Learned estimates of DFT results for possibly hypothetical materials (not first-principles results)

Q: What does ML-r2SCAN give for a RuAl contact on AlN(000-1)?
A: The interface energy is 2.61 J/m².

Task: estimate the ML-r2SCAN result for a PdZn contact on AlGaAs2(110).
Answer: interface energy 0.93 J/m²